Estimated by a model fitted to DFT

When W(i) with charge +1 in Al2O3 [C2/m] (θ-phase) is calculated with ML-estimated r2SCAN, the migration barrier is 0.81 eV.
We ran ML-HSE06 on a nearest-neighbor pair of Hf replacing a W atom and As in place of one S atom in 2H-WS2 [P63/mmc] and found that its charge-conserving binding energy for As_S(-1) + Hf_W(-2) → As_S–Hf_W(-3) is -1.22 eV.
We ran estimated r2SCAN on Cu-site O with an adjacent Cu vacancy in Cu [Fm-3m] (fcc) and found that its long-range migration barrier is 0.77 eV.
We ran estimated HSE06 on substitutional Na on the Hf site and substitutional Ga on the Zr site side by side in Hf0.5Zr0.5O2 in hafnia's polar orthorhombic form, with Hf and Zr in alternate (001) planes (remark: shallow levels aren't counted) and found that its transition level above valence band (-2/-4) is 1.92 eV.
We ran surrogate HSE06 on Ga on O's site next to interstitial C in wurtzite ZnO and found that its energy released by the reaction Ga_O(-1) + C_i(0) → Ga_O–C_i(-1) is 1.06 eV.
When a vacant nitrogen site paired with an extra, interstitial copper atom in cubic BN is calculated with ML-estimated HSE06 (remark: shallow levels aren't counted), the ε(-1/-2) referenced to the valence band edge is 5.55 eV.
When vacancy-mediated Li_Ta (V_Ta partner) in TaN [P-6m2] (WC-type) is calculated with ML-predicted r2SCAN, the energy barrier for diffusion (excluding formation) is 2.79 eV.
We ran ML-predicted HSE06 on Ga on Al's site next to Na on Al's site in wurtzite AlN [P63mc] (remark: shallow levels aren't counted) and found that its +1/0 level relative to the VBM is 0.48 eV.
When Mg occupying one Si site next to one Ti atom in place of a host Si atom in silicon is calculated with ML-predicted HSE06, the binding energy for Mg_Si(-1) + Ti_Si(0) → Mg_Si–Ti_Si(-1) is 0.59 eV.
When Li on Hf's site next to a vacancy of Hf in monoclinic HfO2 [P21/c] is calculated with ML-predicted HSE06, the binding energy of the complex formed via Li_Hf(-1) + v_Hf(0) → Li_Hf–v_Hf(-1) is 1.42 eV.
We ran ML-HSE06 on substitutional Nb on the Zn site directly beside the Cl_i defect in ZnTe [F-43m] (remark: shallow levels aren't counted) and found that its location of ε(0/-1) above the valence band edge is 1.62 eV.
When Ge in interstitial configuration in charge state -2 in Si2N2O (orthorhombic) is calculated with surrogate r2SCAN, the diffusion barrier is 0.95 eV.
When a complex of Zr substituting for Ge and the Cl-on-O substitution at nearest-neighbour separation in alpha-quartz GeO2 is calculated with surrogate HSE06, the binding energy (positive if they attract) (Fermi level at the host's own trapped hole's level) is 0.1 eV.
When a complex of Li in place of one Ce atom and a N interstitial in ceria (CeO2) is calculated with surrogate HSE06 (remark: shallow levels aren't counted), the 0/-1 level below the conduction band minimum is 1.54 eV.
When the nearest-neighbour configuration of the Mo-on-In substitution and C at a site normally held by In in bixbyite In2O3 is calculated with ML-HSE06, the complex binding energy with E_F at the conduction band's bottom is 0.74 eV.
When the 1NN complex of substitutional Mg on the Sn site with Mg occupying one Sn site in rutile SnO2 [P42/mnm] is calculated with ML-estimated HSE06, the binding energy with pair and constituents neutral is 1.73 eV.